# ML estimates for known or invented materials

[ML-DFT (r2SCAN)] SrPdPtP2 (P4mm): K0 = 119 GPa
[ML-r2SCAN+rVV10] SrSn(BO3)2 (R-3): K0 = 122 GPa
[ML-r2SCAN+rVV10] Na2Bi2GeSe6 (R-3m): K0 = 36.2 GPa
[ML-DFT (r2SCAN)] PtInGe (P4/nmm): K0 = 116 GPa